Approximate values: calculated results with some random noise added.

With approximate r2SCAN, the activation energy of diffusion for Zn migration by the vacancy mechanism in Ta (Im-3m, bcc, on Ta's site, paired with a vacancy of Ta) is about 3.79 eV.
In the case of the vanadium–vacancy pair moving on the Pt sublattice in platinum (Pt) (remark: In r2SCAN the guest polarises the host, so that the supercell has 14 Bohr magnetons at the lowest form, and 4 at the saddle), the activation energy of diffusion from approximate r2SCAN is about 2.06 eV.
The predicted activation energy of diffusion for Ag migration by the vacancy mechanism in Nb (Im-3m, bcc, on Nb's site, paired with a vacancy of Nb), using approximate r2SCAN, is 3.6 eV.
Approximate r2SCAN activation energy of diffusion for the Mo–vacancy pair moving on the Ta sublattice in cubic elemental tantalum (Ta) (Im-3m, bcc): about 3.8 eV.
Approximate r2SCAN activation energy of diffusion for the Mn–vacancy pair moving on the Pt sublattice in platinum (Pt) (remark: In r2SCAN the guest polarises the host, so that the supercell has 16 Bohr magnetons at the lowest form, and 8 at the saddle): about 2.2 eV.
Within the approximate r2SCAN approximation, the activation energy of diffusion for the Pt–vacancy pair moving on the Al sublattice in aluminium (Al) takes the value 1.50 eV.
Q: What is the approximate r2SCAN activation energy of diffusion for the Re–vacancy pair moving on the Ti sublattice in hexagonal titanium (Ti) (P63/mmc, hcp)? A: about 2.64 eV.
With the approximate r2SCAN functional, the activation energy of diffusion for the Pd–vacancy pair moving on the Ta sublattice in cubic elemental tantalum (Ta) (Im-3m, bcc) works out to 4.45 eV.
The predicted activation energy of diffusion for the vanadium–vacancy pair moving on the Co sublattice in hexagonal cobalt metal (Co) (P63/mmc, hcp), using approximate r2SCAN, is about 2.86 eV.
Result for the Mg–vacancy pair moving on the Au sublattice in gold (Au), approximate r2SCAN level, activation energy of diffusion: about 0.69 eV.
